About these data: all values are estimated by a machine-learned model of the named method and are neither calculated nor measured. Some random noise has been added.

The short answer is that the ML-estimated r2SCAN segregation energy (best interface site versus semiconductor bulk, negative values favour pile-up) for an interstitial C atom at the junction of amorphous Dy0.6Hf0.4O1.7 and SiGe3(001) (remark: an idealized interface; a learned potential made the glass) is -1.7 eV.
In the ML-estimated r2SCAN description of an interstitial S atom at the interface that Si(111) forms with TaN (rock salt) (remark: an idealized interface), the interfacial segregation energy (energy at the preferred interface site, taking the semiconductor interior as zero) is about -1.22 eV.
[ML-estimated r2SCAN] The segregation energy (minimum dopant energy over interface sites minus its energy within the semiconductor) for the LaOs2 (relaxed from COD 1537874)/Si(111) heterointerface hosting the Cu interstitial (remark: an idealized interface) is -1.2 eV.
Turning to In substituting for Ge at the interface that Ge(110) forms with Ag (remark: an idealized interface), the ML-estimated r2SCAN best-site segregation energy amounts to -0.5 eV.
As for an interface between Ni2Si and SiGe(001) containing an interstitial Ti atom (remark: an idealized interface), the segregation energy per atom (most stable interface position minus a position inside the semiconductor) with ML-estimated r2SCAN comes out at -2.2 eV.
Note that the ML-estimated r2SCAN best-site segregation energy for Al on a host lattice site at the interface of Ge(110) with an overlayer of PdH (remark: an idealized interface) is about -1.16 eV.
In the ML-estimated r2SCAN description of a substitutional In atom located at the Si(001)/Nb3Sn boundary (remark: an idealized interface), the interfacial dopant segregation energy is about -1.48 eV.
For one Au atom in an interstitial position at the boundary between Si(110) and a film of ZrH (remark: an idealized interface), ML-estimated r2SCAN gives the interface segregation energy as about -3.6 eV.
The solute segregation energy (energy with the dopant at its preferred interface site less that with it in the semiconductor) obtained with ML-estimated r2SCAN for a substitutional Te atom at the buried interface of Ti3Sb-covered SiGe(001) (remark: an idealized interface) is about -2.7 eV.
For the interfacial dopant segregation energy for Ge on a host lattice site at the TiB/Si(110) interface (remark: an idealized interface), the ML-estimated r2SCAN value is -0.3 eV.
Based on ML-estimated r2SCAN, the segregation energy (dopant energy at the best interface site minus that inside the semiconductor) for the TaGe2 (CrSi2 type)/Si(110) heterointerface hosting substitutional Al on the Si site (remark: an idealized interface) is estimated at -1.42 eV.
According to ML-estimated r2SCAN, the dopant segregation energy for the In-on-Si substitution where TiAl3 meets Si(001) (remark: an idealized interface) equals -1.4 eV.
As for one Mo atom in an interstitial position at the plane of contact between CrGe and Si(111) (remark: an idealized interface), the dopant segregation energy (best interface site relative to the semiconductor interior, negative if the interface is preferred) with ML-estimated r2SCAN comes out at -1.8 eV.
Within ML-estimated r2SCAN, the interfacial segregation energy (energy at the preferred interface site, taking the semiconductor interior as zero) for one Cl atom in an interstitial position at the boundary between Si(111) and a film of Ta5Si3 (remark: an idealized interface) comes to -1.6 eV.
